- RbMnH3 (P63/mmc, #194): ML-r2SCAN shifted to the HSE06 gap index of refraction for c-polarized light (589 nm) 2.23
- CdSnV2O8 (C2/m, #12): ML-r2SCAN shifted to the HSE06 gap index of refraction for c-polarized light (589 nm) 2.08
- CaCu2O4 (P-1): ML-r2SCAN+U shifted to the HSE06 gap index of refraction for c-polarized light (589 nm) 2.81
- Ca3Nb2Ni3F17 (P2, #3): ML-r2SCAN shifted to the HSE06 gap index of refraction for c-polarized light (589 nm) 1.58
- SrZnPF (P212121, #19): ML-r2SCAN shifted to the HSE06 gap index of refraction for c-polarized light (589 nm) 2.56
- BaLaPuO6 (P-31c, #163): ML-r2SCAN shifted to the HSE06 gap index of refraction for c-polarized light (589 nm) 2.01
- KRbAgP (P21): ML-r2SCAN+rVV10 shifted to the HSE06 gap index of refraction for c-polarized light (589 nm) 3.20
- Tl3FeI5 (P21/m, #11): ML-r2SCAN+U+rVV10 shifted to the HSE06 gap index of refraction for c-polarized light (589 nm) 2.51
- K2SnTe3O12 (R-3m): ML-r2SCAN shifted to the HSE06 gap index of refraction for c-polarized light (589 nm) 1.85
- CsRh2S3 (P-3m1): ML-r2SCAN shifted to the HSE06 gap index of refraction for c-polarized light (589 nm) 2.83
- Gd3GaO6 (Cmc21, #36): ML-r2SCAN shifted to the HSE06 gap+SOC index of refraction for c-polarized light (589 nm) 2.01
- FrNS4 (P4/nbm, #125): ML-r2SCAN+rVV10 shifted to the HSE06 gap index of refraction for c-polarized light (589 nm) 2.10